# Properties predicted by machine learning for known or invented materials

We ran ML-r2SCAN+rVV10 on K₂TiI₆ in Fm-3m (calculated at 300 K) and found that its frequency below which heat is carried (50%) is 27.9 cm-1. When Y₁₀Ta₄CuBO₂₇ in P2₁/c (calculated at 300 K) is calculated with ML-r²SCAN, the frequency below which heat is carried (50%) is 51.0 cm-1. We ran ML-r²SCAN on RbLuMo₂O₈ in P2/c (calculated at 300 K) and found that its frequency below which heat is carried (50%) is 59.2 cm-1. We ran ML-r²SCAN on Cu₃RuO₂(PO₄)₂ in P2₁/m (calculated at 300 K) and found that its frequency below which heat is carried (50%) is 53.1 cm-1. We ran ML-r2SCAN+U on 6H-perovskite Ba₃ZnRu₂O₉ (calculated at 300 K) and found that its frequency below which heat is carried (50%) is 57.8 cm-1. We ran ML-r²SCAN on Ga₃O₃(AsO₄) in R3m (calculated at 300 K) and found that its frequency below which heat is carried (50%) is 64.7 cm-1. We ran ML-r2SCAN+U on MnCrTi(PO₄)₃ in R3c (calculated at 300 K) and found that its frequency below which heat is carried (50%) is 60.8 cm-1. When K2MoI4O14 in C2/c (at 300 K) is calculated with ML-r²SCAN, the frequency below which heat is carried (50%) is 33.8 cm-1. When Sc₂BeS₄ in Fd-3m (calculated at 300 K) is calculated with ML-r2SCAN+rVV10, the frequency below which heat is carried (50%) is 64.6 cm-1. We ran ML-r2SCAN+U on Ca2Te3O8 in C2/c (at 300 K) and found that its frequency below which heat is carried (50%) is 35.8 cm-1. When Ba₂MgO₃ in C2/c (calculated at 300 K) is calculated with ML-r²SCAN, the frequency below which heat is carried (50%) is 41.5 cm-1. When MgFeSiGeO₆ in P-1 (calculated at 300 K) is calculated with ML-r2SCAN+U, the frequency below which heat is carried (50%) is 72.1 cm-1. We ran ML-r²SCAN on double perovskite strontium yttrium niobate (calculated at 300 K) and found that its frequency below which heat is carried (50%) is 60.7 cm-1. When ZnInAlS4 in I-4 (at 300 K) is calculated with ML-r²SCAN, the frequency below which heat is carried (50%) is 40.5 cm-1. We ran ML-r²SCAN on AgMg₂GaS₄ in Pmn2₁ (calculated at 300 K) and found that its frequency below which heat is carried (50%) is 31.1 cm-1. We ran ML-r²SCAN on CeBe₃Sn₃N₈ in P1 (calculated at 300 K) and found that its frequency below which heat is carried (50%) is 60.6 cm-1. We ran ML-r²SCAN on Tc(TeO₃)₂ in P2₁/c (calculated at 300 K) and found that its frequency below which heat is carried (50%) is 40.5 cm-1. We ran ML-r²SCAN on RuP₃O₉ in P-1 (calculated at 300 K) and found that its frequency below which heat is carried (50%) is 56.4 cm-1. When CaBeAl3AgTe5S2 in R3m (at 300 K) is calculated with ML-r²SCAN, the frequency below which heat is carried (50%) is 40.7 cm-1. We ran ML-r2SCAN+U on Be10Si3O16 in Pmn21 (at 300 K) and found that its frequency below which heat is carried (50%) is 126 cm-1. When CsK₁₀Rb₁₀Bi₆Sb in P2 (calculated at 300 K) is calculated with ML-r2SCAN+rVV10, the frequency below which heat is carried (50%) is 17.5 cm-1. When Ga2Zr2O5S2 in I4/mmm (at 300 K) is calculated with ML-r²SCAN, the frequency below which heat is carried (50%) is 68.1 cm-1. When Sr₃NiPtO₆ in R-3c (calculated at 300 K) is calculated with ML-r²SCAN, the frequency below which heat is carried (50%) is 60.2 cm-1. When Ga₅P₃Se₂Te in Pmm2 (calculated at 300 K) is calculated with ML-r²SCAN, the frequency below which heat is carried (50%) is 51.4 cm-1.